Estimates for ideal, clean interfaces

| formula | method | work of separation [J/m^2] |
|---|---|---|
| BaS₃(101)/Se(101̄0) interface | ML-estimated r2SCAN+rVV10 | 0.3 |